Y2Tc3Pt [P63/mmc], (0001) surface | ML-RPBE | RPBE-calculated oxygen adsorption energy ΔE_O*: -1.14 eV
CGa [Pm-3m], (321) surface | ML-RPBE | RPBE-calculated adsorption energy E_ads for CH₃: 0.57 eV
LiMgFeBi₂MnO₈(001) [P-1, no. 2] | ML-DFT-r2SCAN | r2SCAN Ead(OH): 0.77 eV
YZn [R-3m], (11-23) surface | ML-DFT-r2SCAN | adsorption energy E_ads of S at the r2SCAN level: -3.67 eV
NaPdSn(101) [Pnma, no. 62] | ML-RPBE | RPBE-calculated oxygen adsorption energy ΔE_O*: 0.40 eV
CrFeB₈(001) [P2₁/c, no. 14] | ML-DFT-r2SCAN | adsorption energy E_ads of C at the r2SCAN level: 1.89 eV
Rh5Si3B [P63/mcm], (10-11) surface | ML-RPBE | RPBE-calculated hydrogen adsorption energy ΔE_H*: -0.26 eV
Al₂PH(041) [Cmcm, no. 63] | ML-DFT-r2SCAN | r2SCAN Ead(OH): -1.19 eV
Ba₁₃Ag₂BiPd₆Au₄(11-1) [P1, no. 1] | ML-DFT-r2SCAN | adsorption energy E_ads of C at the r2SCAN level: 3.46 eV
TiMg(111) [P4/nmm, no. 129] | ML-DFT-r2SCAN | r2SCAN Ead(CO): -2.80 eV
Y₅Mn₂O₁₂(31-2) [C2/m, no. 12] | an ML model of the study of adsorption in HSE06 (starting from r2SCAN's structures) | Ead of O using HSE06: 2.44 eV
Se₃RhGa₃(20-1) [C2/m, no. 12] | ML-RPBE | RPBE-calculated nitrogen adsorption energy ΔE_N*: 1.68 eV
HfTi₄Se₈(10-17) [R-3m, no. 166] | an ML model of the study of adsorption in HSE06+D4 (starting from r2SCAN+rVV10's structures) | ΔE_ads(CO) at the HSE06-D4 level: -0.99 eV
Rb3Y3Se4S2 [Cmcm], (150) surface | ML-RPBE | RPBE-calculated adsorption energy E_ads for CH₃: 1.70 eV
chalcopyrite BeGeAs₂(110) | ML-RPBE | RPBE-calculated hydrogen adsorption energy ΔE_H*: -0.10 eV
NiCo(113) [P4/mmm, no. 123] | an ML model of the study of adsorption in HSE06+D4 (starting from r2SCAN's structures) | HSE06-D4 Ead of N: -0.28 eV
Cu₂ZnSiSe₂Ag₂(001) [C2, no. 5] | an ML model of the study of adsorption in HSE06 (starting from r2SCAN's structures) | adsorption energy E_ads of CO calculated with the HSE06 hybrid functional: -0.36 eV
CaNb2O4 [Cmcm], (001) surface | ML-RPBE | RPBE-calculated nitrogen adsorption energy ΔE_N*: -0.34 eV
TiSnC₂(010) [Pna2₁, no. 33] | ML-DFT-r2SCAN | r2SCAN Ead(HCOO): -2.09 eV
ordered Sr₁.₅Ca₀.₅Mn₃NiAs₄(103) [I4/mmm, no. 139] | ML-RPBE | RPBE-calculated adsorption energy E_ads for OOH: 2.49 eV
Sc₃GeSe₂(10-1) [Pm, no. 6] | an ML model of the study of adsorption in HSE06 (starting from r2SCAN's structures) | Ead of S using HSE06: -1.38 eV
SrPdSn₆(100) [Amm2, no. 38] | an ML model of the study of adsorption in HSE06 (starting from r2SCAN's structures) | adsorption energy E_ads of CO calculated with the HSE06 hybrid functional: -0.41 eV
NaBiSe₂(0001) [R-3m, no. 166] | ML-DFT-r2SCAN | r2SCAN Ead(CO): -0.33 eV
NbZr₂(311) [Fd-3m, no. 227] | ML-DFT-r2SCAN | r2SCAN Ead(NH₃): -1.28 eV
Lu₃Mg₆Zr₂Cu₉Ge₂(100) [Fmmm, no. 69] | an ML model of the study of adsorption in HSE06+D4 (starting from r2SCAN's structures) | ΔE_ads(CH₃) at the HSE06-D4 level: -0.19 eV
Pd12Fe6Sn [R-3], (0001) surface | an ML model of the study of adsorption in HSE06 (starting from r2SCAN+rVV10's structures) | Ead of O using HSE06: 0.98 eV
Zr₄Zn₇Al₁₀(0001) [P-3, no. 147] | ML-DFT-r2SCAN | adsorption energy E_ads of H at the r2SCAN level: -0.23 eV
Mo₃CuSi₅(010) [P2, no. 3] | ML-RPBE | RPBE-calculated hydrogen adsorption energy ΔE_H*: -0.15 eV
AgMo₆Te₆(131) [C2/m, no. 12] | ML-BEEF-vdW, on RPBE's structures | BEEF-vdW adsorption energy of CO: -0.87 eV
La₂TiPt₃Ga₄(001) [P-4m2, no. 115] | ML-DFT-r2SCAN | adsorption energy E_ads of S at the r2SCAN level: -2.67 eV
Ca₂NiSO₆(11-1) [P2₁/c, no. 14] | ML-RPBE | RPBE-calculated oxygen adsorption energy ΔE_O*: 2.56 eV
Ti₂Ni₄W₆N₆O₃(0001) [P-3m1, no. 164] | an ML model of the study of adsorption in HSE06 (starting from r2SCAN's structures) | adsorption energy E_ads of OH calculated with the HSE06 hybrid functional: 1.09 eV